Output of a DFT surrogate for possibly hypothetical materials

ML-DFT-r2SCAN predicts that the (P_Si + Si_P) defect complex in triclinic Si15Sn10P7 (space group P1) (charge: 0) has an antisite pair formation energy (nearby sites) of -0.09 eV.

ML-r²SCAN+rVV10 gives a-Te-Ge-Si (22 at.% Ge and 20 at.% Si, balance Te) (remark: a learned potential made the glass) a gravimetric density of 4.78 g/cm3.

ML-r²SCAN+rVV10 with HSE06 band edges gives the Si_Sb defect in hexagonal BaAgSb (space group P6_3/mmc) (in the growth that favours it most) (remark: further charges may be stable) an energy of defect formation with the Fermi level at the gap centre of 0.25 eV.

ML-DFT-r2SCAN gives a solid solution of iridium in platinum at a temperature of 550 K a ΔG_seg (bulk → GB) of 0.04 eV.

ML-r²SCAN+rVV10 predicts that the (Sb_Te + Te_Sb) defect complex in rhombohedral KSbTe2 (space group R-3m) (charge: 0) has an antisite pair formation energy (nearby sites) of 1.43 eV.

ML-DFT-r2SCAN predicts that amorphous silicon yttrium magnesium oxide (Y/(Si+Y+Mg) = 0.34, Mg/(Si+Y+Mg) = 0.26) (remark: a learned potential made the glass) has a zero-frequency dielectric constant of 10.5.

ML-DFT-r2SCAN gives Tl in Cu at 500 K a ΔG_seg (bulk → GB) of -0.75 eV.

ML-DFT-r2SCAN gives the (Ir_Ta + Ta_Ir) defect complex in cubic TaIr3 (space group Pm-3m) (charge: 0) an antisite pair formation energy (nearby sites) of 4.13 eV.